Rough figures, taken from calculations and perturbed at random

compound, space group, system, functional, remark, result
4H-SiC, -, aluminum atom occupying a silicon site next to fluorine on the carbon site, approximate HSE06, -, binding energy (positive if they attract) (Al_Si(-1) + F_C(+3) → Al_Si–F_C(+2)) 2.78 eV
bixbyite Sc2O3, -, Al_Sc-Zr_Sc pair, approximate HSE06, -, binding energy (positive if they attract) (Al_Sc(0) + Zr_Sc(+1) → Al_Sc–Zr_Sc(+1)) 0.14 eV
monoclinic HfO2, -, Ca_Hf-Sn_Hf complex, approximate HSE06, some electrons of Ca_Hf–Sn_Hf(-4) may be the host's own, binding energy (positive if they attract) (Ca_Hf(-2) + Sn_Hf(-2) → Ca_Hf–Sn_Hf(-4)) -0.56 eV
diamond (C), -, Mg on the C sublattice with Al on the C sublattice as its nearest neighbour, approximate HSE06, -, binding energy with the Fermi level at the valence band's top 3.83 eV
wurtzite GaN, -, C_N-F_i complex, approximate HSE06, C_N–F_i(+1) can rearrange into a lower defect; the host may rearrange around C_N–F_i(+1); C_N–F_i can rearrange into a lower defect; F_i can rearrange into a lower defect, stabilization energy of the pair in C_N(0) + F_i(+1) → C_N–F_i(+1) 2.57 eV
α-quartz SiO2, -, nearest-neighbour configuration of the Mg-on-Si substitution and substitutional Al on the Si site, approximate HSE06, the host may rearrange around Al_Si–Mg_Si(+1); the host may rearrange around Mg_Si(+1); a lower state of Mg_Si(+1) may be missing, "complex binding energy, Al_Si(0) + Mg_Si(+1) → Al_Si–Mg_Si(+1) 2.19 eV"
α-Ge, -, C on Ge's site next to N on Ge's site, approximate HSE06, -, complex binding energy for total charge -2 0.91 eV
beta-Si3N4, -, H_i-O_i pair, approximate HSE06, the host may rearrange around H_i–O_i(-1); the host may rearrange around O_i(-2), association energy for H_i(+1) + O_i(-2) → H_i–O_i(-1) 2.93 eV
"Hf0.5Zr0.5O2 in hafnia's polar orthorhombic form, with Hf and Zr in alternate (001) planes", -, single Ga atom replacing Hf with the Y_Zr substitutional defect as its nearest neighbour, approximate HSE06, -, stabilization energy of the pair in Ga_Hf(-1) + Y_Zr(-1) → Ga_Hf–Y_Zr(-2) 0.3 eV
silicon, -, Al_Si substitution paired with interstitial F, approximate HSE06, -, pair binding energy for a Fermi level at the valence band's top 1.47 eV
InGaZnO4, P2/m, "complex of a Si atom occupying a Ga site and a V_Ga vacancy, an ordered alloy", approximate HSE06, the host may rearrange around Si_Ga–v_Ga(+1); Si_Ga–v_Ga can rearrange into a lower defect; the host may rearrange around v_Ga(0); v_Ga can rearrange into a lower defect, charge-conserving binding energy for Si_Ga(+1) + v_Ga(0) → Si_Ga–v_Ga(+1) 0.95 eV
zinc-blende GaAs, -, silicon substituting for gallium beside nitrogen on the arsenic site, approximate HSE06, -, binding energy of the neutral pair 0.25 eV
β-Ga2O3, -, complex of a S atom occupying an O site and Zr substituting for Ga, approximate HSE06, S_O–Zr_Ga(+5) may not be converged; the host may rearrange around S_O–Zr_Ga(+5); S_O(+4) may not be converged; the host may rearrange around S_O(+4), reaction energy gain for S_O(+4) + Zr_Ga(+1) → S_O–Zr_Ga(+5) -1.25 eV
CaF2, Fm-3m, V_Ca-V_F complex, approximate HSE06, -, binding energy associated with v_Ca(-1) + v_F(+1) → v_Ca–v_F(0) 0.64 eV
monoclinic ZrO2, -, vacancy left by a missing O atom and a single C atom replacing O side by side, approximate HSE06, -, energy gain upon C_O(-2) + v_O(0) → C_O–v_O(-2) 0.18 eV
zinc-blende InP, F-43m, Be on In's site next to S on P's site, approximate HSE06, -, binding energy (positive if they attract) (Fermi level at the valence band's top) 0.36 eV